Al3Ba2Si (R-3m, no. 166) was studied in ML-r2SCAN meta-GGA, where its total solar absorptance of an opaque surface equals 39.6 %. Sc6PdSn2 (P-62m) was studied in ML-r2SCAN meta-GGA, where its resistivity × MFP, worst axis equals 62 ×10⁻¹⁶ Ω m². AgIr2Fe (C2/m, no. 12) was studied in ML-r2SCAN meta-GGA, where its heat of formation with spin-orbit effects included equals 0.08 eV per atom. Within ML-r2SCAN+rVV10 with HSE06 band edges, an IrO2 (101) (P42/mnm) contact on Cs2PtC2 (11-20) (P-3m1) (remark: this method failed a lab check) is found to have a Schottky barrier Φ_p of 0.48 eV.